Output of a DFT surrogate.

ML-r²SCAN+rVV10 with HSE06 band edges predicts that I41/amd Sn(101) on F-43m BAs(111)B (remark: this method failed a lab check) has an E_c − E_F at the interface of 1.5 eV.